Within ML-DFT-r2SCAN, Y5RuSi2 (space group Pbam) is found to have an estimated band gap of 0.00 eV.

Within ML-DFT-r2SCAN, a (100) slab of Cs4SnGe8 (space group I4mm) (from the bulk band edges) is found to have an ionization energy of 3.33 eV.

MgSiO3 (space group R32) was studied in ML-DFT-r2SCAN, where its mean electron mass equals 0.42 m_e.

RbBiMnCl6 (space group P-31c) was studied in ML-r²SCAN+U+rVV10, where its mean electron mass equals 2.09 m_e.

Within ML-r²SCAN with HSE06 band edges, Ga on the Se site in CuGaSe2 (space group I-42d) (remark: further charges may be stable) is found to have a transition level above valence band (+1/0) of 0.69 eV.

CsK3AsP3O8 (space group P1) was studied in ML-DFT-r2SCAN (remark: without LO-TO splitting), where its top optical phonon equals 1182 cm-1.

ZnFe2Ag4F12 (space group P1) was studied in ML-r²SCAN+U, where its energy of formation equals -2.01 eV/atom.

Within ML-r²SCAN+U, with HSE06's ε∞, YbSc2P3O9 (space group P-31m) is found to have a static permittivity of 10.7.